HfZr₂InC(111) surface (P4/mmm, no. 123) by ML-DFT-r2SCAN => surface energy γ 2.03 J m-2